1. glassy Ge11As21Te8Se60: ML-r2SCAN+D3 (remark: a learned potential made the glass) energy of formation -0.06 eV atom⁻¹
2. glassy 72.6TeO2·27.4Al2O3: ML-r2SCAN (remark: a learned potential made the glass) energy of formation -2.10 eV atom⁻¹